# Values estimated by a neural network for known or invented materials (not simulated directly)

tetragonal C2CsNi (#123)
functional: ML-r2SCAN meta-GGA
electronic band gap at the r2SCAN level without SOC: 0.80 eV

orthorhombic Al2Ba3O6 (#58)
functional: ML-r2SCAN meta-GGA
electronic band gap at the r2SCAN level without SOC: 3.61 eV

SrScZrN3 (Pm)
functional: ML-r2SCAN meta-GGA
electronic band gap at the r2SCAN level without SOC: 1.16 eV

Rb4LaMo2PO20 (R-3m)
functional: ML-r2SCAN meta-GGA
electronic band gap at the r2SCAN level without SOC: 3.09 eV